# Properties predicted by machine learning for materials that may not exist (not first-principles results)

ML-r2SCAN+rVV10 with HSE06 band edges gives Fd-3m ZnGa2O4(100) grown on P6_3/mmc GaSe(0001) a valence offset (film less substrate) of -3.17 eV.
ML-r2SCAN+rVV10 with HSE06 band edges predicts that F-43m SiGe(110) grown on P6_3/mmc WSe2(0001), fit 2 has a valence offset (film less substrate) of 0.22 eV.
ML-r2SCAN+rVV10 with HSE06 band edges predicts that P4_2/mnm MgSb2O6(100) grown on F-43m InAs(100) has a valence offset (film less substrate) of -3.02 eV.
ML-r2SCAN+rVV10 with HSE06 band edges predicts that Pnma Li3PO4(101) grown on P4mm BaTiO3(100) has a valence offset (film less substrate) of -1.01 eV.
ML-r2SCAN+rVV10 with HSE06 band edges predicts that P-3m1 Pr2O2Se(01-11) grown on P-3m1 HfS2(0001) (remark: 4f levels left out) has a valence offset (film less substrate) of 1.33 eV.
ML-r2SCAN+rVV10 with HSE06 band edges predicts that Pm-3m RbMnF3(100) grown on Pnma SrHfO3(010), fit 4 has a valence offset (film less substrate) of 0.19 eV.
ML-r2SCAN+rVV10 with HSE06 band edges gives Fm-3m Li2Te(111) on R-3 Y6WO12(01-12) a valence offset (film less substrate) of 2.33 eV.
ML-r2SCAN+rVV10 with HSE06 band edges predicts that P-3m1 La2O3(01-11) grown on Pn-3m Cu2O(110) has a valence offset (film less substrate) of -1.81 eV.
ML-r2SCAN+rVV10 with HSE06 band edges predicts that 4H SiC(11-20) grown on Fm-3m BaSe(100) has a valence offset (film less substrate) of 0.25 eV.
ML-r2SCAN+rVV10 with HSE06 band edges gives P63/mmc WSe2(0001) on P21/m HfSe3(001) a valence offset (film less substrate) of 0.49 eV.
ML-r2SCAN+rVV10 with HSE06 band edges gives Pnma Ca3SiO(110) grown on Fd-3m Si(111) a valence offset (film less substrate) of 0.77 eV.
ML-r2SCAN+rVV10 with HSE06 band edges gives P2/c YTaO4(001) grown on P-43m Cu3TaS4(110) a valence offset (film less substrate) of -3.05 eV.